Crystal; Space group; Case; Method; Result
monoclinic Cs₂In₂Bi₂O; C2/m; for T = 300 K; ML-r2SCAN+rVV10; isotopically pure lattice thermal conductivity 1.34 W/(m K)
monoclinic Cu₁₆Hg₇BeGe₈S₃₂; Cm; temperature: 300; ML-r2SCAN meta-GGA; mean lattice thermal conductivity with one isotope of each element at 300 K by the Boltzmann equation in r2SCAN 1.15 W/(m K)
MnHfTi4O12; Cmmm; at 300 K; ML-r2SCAN+U; isotopically pure lattice thermal conductivity 6.7 W/(m K)
triclinic Ca₃Mg₄ZnTe₈; P-1; temperature: 300; ML-r2SCAN+rVV10; mean lattice thermal conductivity with one isotope of each element at 300 K by the Boltzmann equation in r2SCAN 1.09 W/(m K)